Approximate values: calculated results with some random noise added.

Within approximate r2SCAN, the pairing energy for $\mathrm{S_{N}}^{•}$ + $\mathrm{Zr_{Al}}^{×}$ -> ($\mathrm{S_{N}}$–$\mathrm{Zr_{Al}}$)$^{•}$ (positive = bound) for N-site S complexed with Al-site Zr in 2H-AlN comes to about 0.2 eV.
The entry for Be on Ga's site next to Be on Ga's site in β-Ga2O3 (C2/m) (remark: the host may rearrange around Be_Ga–Be_Ga(+1)) records the approximate r2SCAN pairing energy for $\mathrm{Be_{Ga}}^{×}$ + $\mathrm{Be_{Ga}}^{•}$ -> ($\mathrm{Be_{Ga}}$–$\mathrm{Be_{Ga}}$)$^{•}$ (positive = bound) as about 0.33 eV.
We consider Sn on Si's site next to interstitial H in diamond cubic Si (Fd-3m), for which the approximate HSE06 pairing energy for $\mathrm{Sn_{Si}}^{×}$ + $\mathrm{H_{i}}^{•}$ -> ($\mathrm{Sn_{Si}}$–$\mathrm{H_{i}}$)$^{•}$ (positive = bound) is -0.3 eV.
The approximate r2SCAN number for the pairing energy for $\mathrm{F_{S}}^{•}$ + $\mathrm{N_{S}}$′ -> ($\mathrm{F_{S}}$–$\mathrm{N_{S}}$)$^{×}$ (positive = bound) of F on S's site next to N on S's site in 2H-MoS2 (P63/mmc) is 0.99 eV.
Method: approximate HSE06; property: pairing energy for $\mathrm{W_{Hf}}$′′′ + $\mathrm{Y_{Hf}}$′ -> ($\mathrm{W_{Hf}}$–$\mathrm{Y_{Hf}}$)′′′′ (positive = bound); structure: Hf-site W complexed with Hf-site Y in ZrHfO$_4$ (Pc, ordered alloy phase) (remark: some electrons of W_Hf–Y_Hf(-4) may be the host's own; some electrons of W_Hf(-3) may be the host's own); value: -0.4 eV.
Entry for Hf-site Ba complexed with Hf-site Nb in m-HfO$_2$: approximate r2SCAN pairing energy for $\mathrm{Ba_{Hf}}$′′ + $\mathrm{Nb_{Hf}}^{×}$ -> ($\mathrm{Ba_{Hf}}$–$\mathrm{Nb_{Hf}}$)′′ (positive = bound) = 0.4 eV.
Approximate HSE06 puts the pairing energy for $\mathrm{Mg_{Ti}}$′′ + $\mathrm{H_{i}}^{•}$ -> ($\mathrm{Mg_{Ti}}$–$\mathrm{H_{i}}$)′ (positive = bound) for Mg on Ti's site next to interstitial H in anatase TiO2 (I41/amd) at 0.2 eV.
The approximate HSE06 result for the pairing energy for Fermi level at the conduction band minimum (positive = bound) of a substitutional Al dopant complexed with a substitutional S dopant in Ge-I is about 0.44 eV.
Entry for Al on Zr's site next to Ta on Hf's site in HfZrO4 (Pc, an ordered alloy) (remark: some electrons of Al_Zr–Ta_Hf(-4) may be the host's own; some electrons of Ta_Hf(-3) may be the host's own): approximate PBE0 pairing energy for $\mathrm{Al_{Zr}}$′ + $\mathrm{Ta_{Hf}}$′′′ -> ($\mathrm{Al_{Zr}}$–$\mathrm{Ta_{Hf}}$)′′′′ (positive = bound) = 0.1 eV.
For a system consisting of Hf on Si's site next to S on O's site in alpha-quartz SiO2 (P3221) (remark: some electrons of Hf_Si–S_O(-2) may be the host's own; the host may rearrange around Hf_Si–S_O(-2)), the approximate HSE06 pairing energy for $\mathrm{Hf_{Si}}$′ + $\mathrm{S_{O}}^{×}$ + e⁻ -> ($\mathrm{Hf_{Si}}$–$\mathrm{S_{O}}$)′′ (positive = bound) is 1.52 eV.
For B on C's site next to interstitial H in 4H-SiC (P63mc), approximate HSE06 gives the pairing energy for $\mathrm{B_{C}}$′ + $\mathrm{H_{i}}$′ -> ($\mathrm{B_{C}}$–$\mathrm{H_{i}}$)′′ (positive = bound) as -0.66 eV.
